Approximate values from a learned model for known or invented materials (not simulated directly):

LaSc₀.₂₅Lu₀.₇₅O₃/Sr₀.₅Pb₀.₅HfO₃ interface, (001) orientation, at the in-plane lattice constant of SrTiO₃ by an ML model of a dielectric-dependent hybrid + SOC (remark: this method failed a lab check) -> hole barrier from the first layer into the second -0.26 eV